Learned estimates of DFT results for known or invented materials.

ML-r2SCAN+rVV10 gives hexagonal MoSe₂ (0001) on top of cubic AlAs (110) (remark: this method failed a lab check) an ideal work of separation (W_sep) of 0.25 J m⁻².